Formula & Functional & Remark & Electron barrier [eV] \\
\hline
AuGa on diamond(110) & ML-r2SCAN with HSE06 band edges & this method failed a lab check & 4.19 \\
Zr$_3$In/Si(001) interface, with Mo segregation & ML-r2SCAN with HSE06 band edges & this method failed a lab check & 0.26 \\
Ni2B on Cd2SeTe(110) & ML-r2SCAN with HSE06 band edges & this method failed a lab check & -0.18 \\
Mo$_2$B/InP(001) interface & ML-r2SCAN with HSE06 band edges & this method failed a lab check & 0.37 \\